Machine-learning estimates, not calculations

Crystal	Theory	Work of separation per unit area [J m-2]
film of cubic YPt3 (111) on marcasite-type nickel diantimonide (010)	ML-r2SCAN+rVV10	2.3